# Approximate values from a learned model for materials that may not exist

ML-r2SCAN+rVV10 run on Fm-3m SrS(100) on R-3m KLaO2(10-14) finished: interface dipole = 0.91 eV
ML-r2SCAN+rVV10 shifted to the HSE06 gap run on PbCdCl4 (P-62m, #189) finished: ordinary-ray index of refraction at a wavelength of 589 nm = 2.08